Approximate values from a learned model for possibly hypothetical materials (not first-principles results)

When a tetragonal Ti₂TaN₂(111) slab in P4/nmm is calculated with ML-r2SCAN, the surface energy γ is 2.05 J m⁻².
When a rhombohedral Mn₅Ir₁₅Rh₁₂(10-11) slab in R-3m is calculated with ML-r2SCAN, the surface energy γ is 2.59 J m⁻².
We ran ML-LDA on a monoclinic Cu₅MoO₄(100) slab in P2₁/c and found that its surface energy γ is 0.79 J m⁻².
We ran ML-r2SCAN on the (010) surface of RbTlBiF6 in Pmmm and found that its surface energy γ is 0.23 J m⁻².
We ran ML-r2SCAN+rVV10 on the (001) surface of RhZn2 in Pnma and found that its surface energy γ is 1.65 J m⁻².
We ran ML-r2SCAN on a triclinic W₆Mo₅Mn(-111) slab in P-1 and found that its surface energy γ is 3.21 J m⁻².
When the (101) surface of WSc2 in I4/mmm is calculated with ML-r2SCAN, the surface energy γ is 1.63 J m⁻².
We ran ML-r2SCAN+U on a triclinic SbBO₃(1-11) slab in P-1 and found that its surface energy γ is 0.28 J m⁻².